Please note that all values here are machine-learned estimates of the indicated method's results, not actual calculations or measurements. Some random noise has been added.

The ML-HSE06 value of the defect-defect binding energy for one Cl atom in an interstitial position and a vacant Zr site side by side in ZrSiO4 (I41/amd) (remark: all defects neutral) is 7.1 eV.
For Sc at an interstitial site where Re meets Si(001) (remark: an idealized interface), ML-r2SCAN gives the bulk-to-interface segregation energy as -3.23 eV.
ML-r2SCAN+rVV10 | NiAl(110) in contact with VB(101) (CrB structure) across an interface containing 0.08 ML of B (remark: this method has passed no lab check, and failed one on pairs that react) | relaxed separation work (lower of the values for leaving the impurity on the film or on the substrate) | about 3.9 J/m²
The ML-HSE06 pair binding strength (energy by which the neutral pair lies below its separate neutral constituents) for Sr at a site normally held by Si paired with Pt at a site normally held by Si at nearest-neighbour distance in SiGe (F-43m) is 1.0 eV.
Next is one Fe atom in an interstitial position as a nearest neighbour of the Cu interstitial in Ge, where ML-HSE06 puts the binding energy (cost of moving the two defects far apart, all species neutral) at 0.8 eV.
Within the ML-HSE06 approximation, the pairwise binding energy for Fe occupying one Si site with one H atom in an interstitial position as its nearest neighbour in silicon (remark: all defects neutral) takes the value about 2.3 eV.
ML-HSE06 | silicon containing one Ta atom in an interstitial position attached to a vacancy with three In on neighbouring lattice sites | interstitial trapping energy (energy before capture minus energy after, neutral charge states throughout) | 1.5 eV
For a monovacancy with four N substituted in its first shell in Si after capturing O at an interstitial site, we find the ML-HSE06 interstitial binding energy (relative to the existing neutral cluster and a distant neutral interstitial, positive if bound) to be about -1.2 eV.
Evaluating the neutral binding energy (referenced to the two isolated neutral defects, positive if pairing is favoured) for substitutional Pd on the Hf site directly beside substitutional Al on the Hf site in polar orthorhombic HfO2 with ML-HSE06 gives 1.1 eV.
Estimated interstitial binding energy (relative to the existing neutral cluster and a distant neutral interstitial, positive if bound) for an extra O atom between lattice sites trapped by a vacancy decorated with three Be on adjacent substitutional sites in silicon (ML-HSE06): 2.7 eV.
For a layer of Ga(010) on a substrate of MgF2(110) (rutile structure) with Cl impurities at 1.1e15 cm⁻² sandwiched between them (remark: this method failed a lab check: a work of adhesion's change between two substrates), the impurity-modified work of separation expected from ML-r2SCAN+rVV10 is about 0.50 J/m2.
